Compound & Theory & Remark & Young's modulus [GPa] \\
\hline
melt-quenched amorphous Ti$_{0.48}$Hf$_{0.3}$Si$_{0.22}$ & ML-r²SCAN & a learned potential made the glass; the modulus is about 15% above a fully relaxed glass's & 124 \\
glassy Te$_{0.43}$Sb$_{0.37}$Sn$_{0.2}$ & ML-r²SCAN+rVV10 & a learned potential made the glass & 26 \\